A fitted model's guesses for known or invented materials (not calculations):

| crystal | space group | theory | predicted electronic band gap [eV] |
|---|---|---|---|
| NaSi8O14 | P2 | ML-DFT (r2SCAN) | 2.1 |